Estimated by a model fitted to DFT

With ML-estimated r2SCAN+rVV10, we obtain for an orthorhombic IrSi(011)/rhombohedral TlSbTe2(11-20) junction (remark: this method failed a lab check: work of separation) a work of separation per unit area of 1.07 J/m^2. With ML-estimated r2SCAN+rVV10, we obtain for a tetragonal Mo5Si3(110)/half-Heusler NbFeSb(110) junction (remark: this method failed a lab check: work of separation) a work of separation per unit area of 3.52 J/m^2. Calculations on a L12 NbRh3(111)/rhombohedral RhF3(01-12) junction with ML-estimated r2SCAN+rVV10 (remark: this method failed a lab check: work of separation) yield a work of separation per unit area of 2.13 J/m^2. With ML-estimated r2SCAN+rVV10, we obtain for Fm-3m Ag(111) on Fd-3m Fe3O4(110) a work of separation per unit area of 1.23 J/m^2.